These notes report only estimates from a machine-learned model of what the named methods would give, not calculations or measurements. Some random noise has been added.

The ML-predicted r2SCAN meta-GGA functional places the segregation energy (negative when the best interface site is more stable than a site inside the semiconductor) for chlorine at an interstitial site at the interface that germanium(100) forms with rhenium (remark: an idealized interface) at about -3.0 eV.
According to ML-predicted r2SCAN meta-GGA, the interfacial segregation energy for germanium at a site normally held by Si at the junction of cobalt disilicide (fluorite type) and silicon(111) (remark: an idealized interface) equals about 0.1 eV.
Result for interstitial sodium located at the silicon(110)/Zr5Ge3 boundary (remark: an idealized interface), ML-predicted r2SCAN meta-GGA level, dopant segregation energy (best interface site relative to the semiconductor interior, negative if the interface is preferred): about -1.0 eV.
The predicted best-site segregation energy for substitutional phosphorus on the Ge site sitting between the lanthanum film and the germanium(100) surface (remark: an idealized interface), using ML-predicted r2SCAN meta-GGA, is about -2.9 eV.
The short answer is that the ML-predicted r2SCAN meta-GGA interface segregation energy for the CaGe (CrB type)/SiGe(100) interface with hafnium at an interstitial site (remark: an idealized interface) is -1.82 eV.
System: hydrogen at an interstitial site at the gold/silicon(100) interface (remark: an idealized interface); functional: ML-predicted r2SCAN meta-GGA; segregation energy (final minus initial energy as the dopant leaves the semiconductor interior for the best interface site): -0.5 eV.
For reference, the ML-predicted r2SCAN meta-GGA segregation energy (dopant energy at the best interface site minus that inside the semiconductor) for an interface between Ge0.3Si0.7O2 and silicon(100) containing antimony at a site normally held by Si (remark: an idealized interface; a learned potential made the glass) is about -1.1 eV.
Q: What is the ML-predicted r2SCAN meta-GGA segregation energy (best interface site versus semiconductor bulk, negative values favour pile-up) for one chromium atom in an interstitial position at the boundary between silicon(111) and a film of ScPt (remark: an idealized interface)? A: -1.7 eV.
